Estimated by a model fitted to DFT

## P63/mmc Ti2GaN(0001) on 6H SiC(0001)B
ML-estimated r²SCAN+rVV10 results
remark: this method failed a lab check: work of separation
work per unit area to separate the interface into two free surfaces: 6.2 J m-2

## Fd-3m LaPt2(100) on R-3m CaGa2As2(10-14)
ML-estimated r²SCAN+rVV10 results
remark: this method failed a lab check: work of separation
work per unit area to separate the interface into two free surfaces: 1.6 J m-2

## P6/mmm YGa2(10-11)/R-3m Ge4As2Te7(0001) stack
ML-estimated r²SCAN+rVV10 results
remark: this method failed a lab check: work of separation
work per unit area to separate the interface into two free surfaces: 0.8 J m-2

## Fdd2 Y3Ge5(010)/I4/m Ta4N5(100) stack
ML-estimated r²SCAN+rVV10 results
work per unit area to separate the interface into two free surfaces: 2.1 J m-2

## P-31c Ti6O(10-10)/P-6m2 zirconium monotelluride (10-10) stack
ML-estimated r²SCAN+rVV10 results
work per unit area to separate the interface into two free surfaces: 2 J m-2

## Fm-3m scandium monoselenide (100)/Fd-3m YRh2(111) stack
ML-estimated r²SCAN+rVV10 results
work per unit area to separate the interface into two free surfaces: 2.1 J m-2

## R-3m Ti5Al2C3(0001) on P63mc AlN(11-20)
ML-estimated r²SCAN+rVV10 results
remark: this method failed a lab check: work of separation
work per unit area to separate the interface into two free surfaces: 2.9 J m-2

## Pnma palladium monosilicide (111)/P-3m1 lanthanum oxide (0001) stack
ML-estimated r²SCAN+rVV10 results
remark: this method failed a lab check: work of separation
work per unit area to separate the interface into two free surfaces: 1.2 J m-2

## Pm-3m barium stannate (110)/Pnma strontium hafnate (001) stack
ML-estimated r²SCAN+rVV10 results
work per unit area to separate the interface into two free surfaces: 3.4 J m-2

## Fm-3m aluminum(111)/Cmcm scandium monosilicide (010) stack
ML-estimated r²SCAN+rVV10 results
work per unit area to separate the interface into two free surfaces: 1.9 J m-2

## P63/mmc PtSn(10-11)/Fm-3m magnesium selenide (100) stack
ML-estimated r²SCAN+rVV10 results
remark: this method failed a lab check: work of separation
work per unit area to separate the interface into two free surfaces: 1 J m-2

## P6422 tantalum disilicide (0001)/P6/mmm LaCu2(0001) stack
ML-estimated r²SCAN+rVV10 results
work per unit area to separate the interface into two free surfaces: 3.6 J m-2

## P42/mnm molybdenum dioxide (101)/P-3m1 CaMg2Bi2(0001) stack
ML-estimated r²SCAN+rVV10 results
remark: this method failed a lab check: work of separation
work per unit area to separate the interface into two free surfaces: 1.3 J m-2

## Pm-3m YZn(111) on Pm-3m Cu3Au(111)
ML-estimated r²SCAN+rVV10 results
work per unit area to separate the interface into two free surfaces: 2.9 J m-2

## R32 nickel subsulfide (10-11)/Pm-3m scandium trialuminide (110) stack
ML-estimated r²SCAN+rVV10 results
work per unit area to separate the interface into two free surfaces: 2.2 J m-2

## P-6m2 tungsten carbide (10-10)/Im-3m cesium(100) stack
ML-estimated r²SCAN+rVV10 results
work per unit area to separate the interface into two free surfaces: 1 J m-2